Values estimated by a neural network for materials that may not exist (not calculations).

Calculations on Al3PtY4 (P4/mmm) with ML-r2SCAN meta-GGA yield an energy of the lowest plasmon mode of 13.4 eV.
With ML-r2SCAN meta-GGA, we obtain for Al6Sb2Ta (P-62m) an energy of the lowest plasmon mode of 16.5 eV.